# Machine-learning estimates for possibly hypothetical materials

[ML-r2SCAN with HSE06 band edges] zinc oxide (10-10) contacted by Y3Ge5 (remark: this method failed a lab check): Schottky barrier Φn = -0.28 eV
[ML-r2SCAN meta-GGA] orthorhombic Nb5Sr6N5O11 in Cmcm: electron effective mass = 0.51 m_e